Q: What does ML-HSE06 give for a Be-on-F antisite defect in tetragonal Be2NF (No. 115) (remark: further charges may be stable)?
A: The (0/1-) thermodynamic transition level above the valence band edge is 3.04 eV.